an ML model of a learned potential predicts that 32.8La2O3–54SiO2–13.1Ta2O5 glass (mol%) has a dens. of 5.4 g/cm3. an ML model of a learned potential predicts that Ge22Si17Te61 glass has a dens. of 4.7 g/cm3. an ML model of a learned potential gives amorphous La46Si42Mg12 oxynitride with 21% N a dens. of 4.7 g/cm3. an ML model of a learned potential predicts that Si0.63Ti0.23Sc0.14O1.047N0.589 glass has a dens. of 3.1 g/cm3. an ML model of a learned potential gives Ge25Ga8Se44S23 glass a dens. of 3.7 g/cm3. an ML model of a learned potential gives La0.58Si0.42O1.16N0.366 glass a dens. of 5.1 g/cm3. an ML model of a learned potential predicts that Ge22Sb27Se33Te18 glass has a dens. of 5.3 g/cm3. an ML model of a learned potential gives Si0.46Ti0.4Ta0.14O1.19N0.586 glass a dens. of 4.1 g/cm3. an ML model of a learned potential gives 40.8Y2O3–46.2SiO2–13.1Ta2O5 glass (mol%) a dens. of 5.0 g/cm3. an ML model of a learned potential gives amorphous Si48Al42Sc10 oxide a dens. of 2.6 g/cm3. an ML model of a learned potential predicts that 37.7Al2O3–28.1Y2O3–24.6SiO2–9.6Sc2O3 glass (mol%) has a dens. of 3.8 g/cm3. an ML model of a learned potential predicts that amorphous Si46Y35La19 oxide has a dens. of 4.3 g/cm3. an ML model of a learned potential predicts that amorphous As33Ga5Se62 has a dens. of 4.3 g/cm3. an ML model of a learned potential gives Ge49Sb14Te27S10 glass a dens. of 5.1 g/cm3. an ML model of a learned potential gives Ge20Si12As13Te48Se7 glass a dens. of 4.8 g/cm3. an ML model of a learned potential predicts that 74Al2O3–26Sc2O3 glass (mol%) has a dens. of 3.2 g/cm3.